Rough figures, taken from calculations and perturbed at random

Within approximate HSE06, Y occupying one Zr site and Cl on the O sublattice on neighbouring sites in monoclinic ZrO2 (P21/c) is found to have a binding energy for all-neutral constituents of 4.18 eV. Within approximate HSE06, Mg at a site normally held by Ga immediately neighbouring the Sn_Ga substitutional defect in α-GaN is found to have a fixed-charge binding energy for Mg_Ga(-1) + Sn_Ga(+1) → Mg_Ga–Sn_Ga(0) of 0.47 eV. A complex of a vacancy on the Si site and an O interstitial in β-Si3N4 was studied in approximate HSE06 (remark: v_Si–O_i(0) can rearrange into a lower defect; v_Si–O_i can rearrange into a lower defect; v_Si can rearrange into a lower defect), where its binding energy of the neutral pair equals 2.09 eV. B on Ga's site next to B on Ga's site in zinc-blende GaAs (F-43m) was studied in approximate HSE06, where its binding energy when E_F lies at the conduction band's bottom equals -0.62 eV. Calcium at a lanthanum site next to calcium on the lanthanum site in rhombohedral LaAlO3 (R-3c) was studied in approximate HSE06, where its binding energy with the Fermi level at the valence band's top equals 0.05 eV. Within approximate HSE06, one Ga atom in an interstitial position with substitutional S on the O site as its nearest neighbour in beta-Ga2O3 is found to have a binding energy (attraction positive) for S_O(0) + Ga_i(+1) → S_O–Ga_i(+1) of 0.06 eV. The first-neighbour pair formed by one Ga atom in place of a host Sn atom and K substituting for Sn in litharge-type SnO was studied in approximate HSE06, where its binding energy for Ga_Sn(-1) + K_Sn(-1) → Ga_Sn–K_Sn(-2) equals 0.23 eV. Within approximate HSE06, Ca occupying one Hf site directly beside the Ba-on-Hf substitution in monoclinic HfO2 is found to have an energy released by the reaction Ba_Hf(-2) + Ca_Hf(-2) → Ba_Hf–Ca_Hf(-4) of -0.38 eV. Within approximate HSE06, substitutional Sr on the Hf sublattice paired with substitutional Y on the Hf sublattice in HfZrO4 (Pc) (an ordered alloy) (remark: the host may rearrange around Sr_Hf–Y_Hf(+1)) is found to have a thermodynamic charge transition level (+1/0) from the valence band of 0.29 eV. The P_N-V_N pair in the +1 charge state in BN (hexagonal) was studied in approximate r2SCAN, where its migration energy (within the (0 0 1) plane) equals 5.03 eV. Within approximate HSE06, a Hf_Y substitution next to substitutional hafnium on the yttrium sublattice in cubic Y2O3 (Ia-3) is found to have a transition level above valence band (+1/0) of 5.32 eV. Within approximate HSE06, B substituting for C immediately neighbouring the Si vacancy in 4H-SiC (remark: B_C–v_Si can rearrange into a lower defect; v_Si can rearrange into a lower defect) is found to have a binding energy for E_F pinned at the valence band's top of 2.51 eV. A complex of a H_i interstitial and an extra, interstitial O atom in α-quartz SiO2 was studied in approximate HSE06, where its thermodynamic 0/-1 level above the valence band equals 2.86 eV. Within approximate HSE06, a single Re atom replacing Mo as a nearest neighbour of a vacancy on the Mo sublattice in 2H-MoS2 (P63/mmc) (remark: the donor level of Re_Mo is probably too deep) is found to have a binding energy of the -2 complex of 1.07 eV. Ta replacing a Sn atom beside substitutional Sb on the Sn sublattice in rutile SnO2 (P42/mnm) was studied in approximate HSE06 (remark: at or just beyond a band edge in HSE06), where its ε(+2/0) above the valence band maximum equals 2.94 eV. The 0 state of Ni atom at an interstitial site in rhombohedral YOF was studied in approximate HSE06, where its energy barrier for diffusion (excluding formation) (within the (0 0 1) plane) equals 1.04 eV. S in interstitial configuration [+2] in MgO (rock-salt) was studied in approximate HSE06, where its migration energy (within the (1 1 1) plane) equals 0.9 eV. Within approximate HSE06, nitrogen on the oxygen site next to a hydrogen atom at an interstitial site in zincite (ZnO) (remark: N_O–H_i(+4) may not be converged) is found to have a location of ε(+4/+1) above the valence band edge of -0.04 eV. Gold at a silicon site paired with a germanium atom occupying a silicon site in diamond cubic Si (Fd-3m) was studied in approximate HSE06, where its binding energy (positive if they attract) (between neutral defects) equals -0.33 eV. A single O vacancy next to one Zn atom in place of a host Cu atom in cuprite Cu2O was studied in approximate HSE06, where its binding energy for E_F pinned at the conduction band's bottom equals 0.1 eV. An O vacancy beside Al in place of one Si atom in hafnon, HfSiO4 was studied in approximate HSE06, where its -2/-3 charge-state transition energy above the VBM equals 6.66 eV. Sn(i) with charge +4 in InGaZnO4 (ordered crystalline) was studied in approximate r2SCAN (remark: In r2SCAN a form with the displaced host atom further from the guest, or the host further rearranged, lies up to 0.9 eV below the lowest compact form), where its migration barrier (along [0 1 0]) equals 1 eV. The N_O-H_i complex in rutile GeO2 was studied in approximate HSE06 (remark: N_O–H_i(+4) may not be converged), where its charge transition level (+4/+1) below the conduction band minimum equals 3.31 eV. The nearest-neighbour configuration of O on the As sublattice and a single H interstitial in zinc-blende AlAs was studied in approximate HSE06, where its energy lowering upon pairing, O_As(+1) + H_i(-1) → O_As–H_i(0) equals 1.73 eV. The F_O-O_i pair in hexagonal La2O3 was studied in approximate HSE06 (remark: the host may rearrange around F_O–O_i(+1)), where its binding energy (positive if they attract) (F_O(+1) + O_i(0) → F_O–O_i(+1)) equals 0.09 eV. Al on the In sublattice adjacent to the Al_In substitutional defect in bixbyite In2O3 was studied in approximate HSE06, where its binding energy evaluated at mid-gap equals -0.24 eV. Within approximate HSE06, a nearest-neighbor pair of nitrogen substituting for oxygen and carbon in place of one oxygen atom in α-Al2O3 (remark: C_O–N_O(+5) may not be converged; C_O(+4) may not be converged) is found to have a complex binding energy, C_O(+4) + N_O(+1) → C_O–N_O(+5) of 2.76 eV. Within approximate HSE06, the N-on-Se substitution immediately neighbouring Mo occupying one W site in 2H-WSe2 is found to have a 0/-1 charge-state transition energy above the VBM of -0.15 eV. Within approximate HSE06, the Na-on-Ca substitution and the Na_Ca substitutional defect on neighbouring sites in CaF2 (Fm-3m) is found to have a distance of the +1/0 level below the conduction band of 8.63 eV. Within approximate r2SCAN, K migration by the interstitial mechanism in Ge (Fd-3m) (diamond-cubic, charge +1) is found to have a diffusion barrier (in all three dimensions) of 1.49 eV. Within approximate r2SCAN, the Be_Ga-V_Ga pair carrying total charge -4 in GaP (zinc-blende) (remark: The guest and the vacancy have formal charges of one sign, so they may repel, and be kept together only by the definition) is found to have an activation energy for migration (in all three dimensions) of 1.85 eV.